Machine-learned estimates follow: all values approximate what the named method would give, and none is a calculation or measurement. Some random noise has been added.

The ML-r2SCAN number for the interface segregation energy of the F_i defect located at the Ge(110)/NbGe2 boundary (remark: an idealized interface) is -1.1 eV.
The neutral complex binding energy that ML-HSE06 assigns to the V_Ge defect and one Au atom in place of a host Ge atom side by side in rutile GeO2 is 2.09 eV.
For the first-neighbour pair formed by Fe occupying one Si site and one Pd atom in place of a host Si atom in SiGe, ordered as zinc blende (the real alloy is random), we find the ML-HSE06 defect binding energy (pair and separate parts all uncharged, positive means bound) to be 0.46 eV.
Evaluating the pair binding energy (neutral charge states, negative if unbound) for a complex of the Li interstitial and Cr occupying one Si site at nearest-neighbour separation in SiO2 with ML-HSE06 gives 5.2 eV.
In the ML-HSE06 description of the nearest-neighbour configuration of one vanadium atom adsorbed on the sheet and an added Mo atom on top of the layer in monolayer MoTe2, the defect-pair binding energy (all species neutral, positive for attraction) is about 2.3 eV.
The relaxed separation work that ML-r2SCAN assigns to Ta(110) in contact with HfO2(001) (tetragonal zirconia structure) across an interface containing Cl impurities at 2.6e14 cm⁻² (remark: not checked against measurements) is about 0.4 J/m2.
Turning to a monovacancy with one B substituted in its first shell in silicon after capturing one Ti atom in an interstitial position, the ML-HSE06 capture energy (drop in energy on adding one neutral interstitial to the neutral cluster) amounts to about 4.2 eV.
Within ML-HSE06, the trap binding energy (last interstitial only, all species neutral, positive if trapped) for a complex of one vacancy and four Zn on adjoining lattice sites in Si with the vanadium interstitial attached comes to 2.5 eV.
Within the ML-r2SCAN approximation, the interfacial segregation energy (energy at the preferred interface site, taking the semiconductor interior as zero) for an interface between Al (fcc) and Ge(001) containing Mg on a host lattice site (remark: an idealized interface) takes the value -1.41 eV.
Evaluating the minimum segregation energy (interface minus semiconductor interior, at the most favourable site) for an interface between ScB2 and Si(001) containing one N atom in place of a host Si atom (remark: an idealized interface) with ML-r2SCAN gives -2.8 eV.
